Estimated by a model fitted to DFT

| Compound | Symmetry | System | Method | Remark | Result |
|---|---|---|---|---|---|
| α-Al2O3 | R-3c | C on O's site next to Li on Al's site | ML-HSE06 | - | binding energy E_b (E_F at midgap, positive means attraction) -0.1 eV |
| HfO2 (hafnium oxide) | Pca21 | O_{i}–Mg_{Hf} center | surrogate HSE06 | shallow levels aren't counted | (2-/4-) charge transition level below the CBM 3.36 eV |
| diamond cubic Si | Fd-3m | C on Si's site next to interstitial Mn | ML-predicted HSE06 | - | binding energy E_b (C_{Si}⁰ + Mn_{i}⁺ ⇌ (C_{Si}–Mn_{i})⁺, positive means attraction) 0.07 eV |
| β-silicon nitride | - | Te_{N}–Cd_{Si} center | ML-estimated HSE06 | - | binding energy E_b (Cd_{Si}⁰ + Te_{N}⁺ ⇌ (Cd_{Si}–Te_{N})⁺, positive means attraction) 2.63 eV |
| 4H-silicon carbide | - | Na_{i}–Mg_{Si} center | surrogate HSE06 | - | binding energy E_b (Mg_{Si}⁰ + Na_{i}⁺ ⇌ (Mg_{Si}–Na_{i})⁺, positive means attraction) 0.52 eV |
| diamond-cubic germanium | Fd-3m | Cl_{Ge}–Bi_{Ge} center | ML-HSE06 | - | binding energy E_b (Bi_{Ge}⁺ + Cl_{Ge}⁰ ⇌ (Bi_{Ge}–Cl_{Ge})⁺, positive means attraction) 1.12 eV |
| beta-Ga2O3 | C2/m | S on O's site next to Sc on Ga's site | estimated HSE06 | shallow levels aren't counted | (4+/2+) charge transition level above the VBM 1.23 eV |
| MoS2 (molybdenum disulfide) | P63/mmc | migration of the P interstitial, bulk 2H, charge state -1 | ML-r2SCAN | - | migration barrier 1 eV |
| bixbyite indium oxide | Ia-3 | Li_{i}–Mg_{In} center | ML-predicted HSE06 | - | binding energy E_b (E_F at midgap, positive means attraction) 0.64 eV |
| ordered Hf0.5Zr0.5O2 | Pc | Ta_{Hf}–Se_{O} center, an ordered alloy | ML-HSE06 | - | binding energy E_b (Se_{O}⁰ + Ta_{Hf}⁺ ⇌ (Se_{O}–Ta_{Hf})⁺, positive means attraction) 0.35 eV |
| wurtzite aluminum nitride | P63mc | Vac_{N}–I_{N} center | estimated HSE06 | shallow levels aren't counted | (3+/2+) charge transition level above the VBM 2.86 eV |
| anatase (titanium dioxide) | - | La_{Ti}–Al_{Ti} center | surrogate HSE06 | - | binding energy E_b (Al_{Ti}⁰ + La_{Ti}⁺ ⇌ (Al_{Ti}–La_{Ti})⁺, positive means attraction) 0.85 eV |
| zircon-type hafnium silicate | - | Ta_{Si}–La_{Hf} center | surrogate HSE06 | shallow levels aren't counted | (-/2-) charge transition level above the VBM 6.12 eV |
| monoclinic zirconia | - | Vac_{Zr}–Y_{Zr} center | estimated HSE06 | shallow levels aren't counted | (-/3-) charge transition level above the VBM 2.14 eV |
| cubic diamond (carbon) | - | C_{i}–Si_{C} center | surrogate HSE06 | shallow levels aren't counted | (+/0) charge transition level above the VBM 1.18 eV |